# Predictions of a model fitted to DFT for possibly hypothetical materials (not calculations)

VIr/β-Ga2O3(100) metal-semiconductor junction by ML-r²SCAN => interfacial energy 0.99 J m-2